Approximate values from a learned model for real and hypothetical materials (not first-principles results):

Crystal, Space group, Method, Rigidity modulus [GPa]
Hf5Sc5Cu4Ge12Ir4, "Immm, orthorhombic", ML-DFT (r2SCAN), 80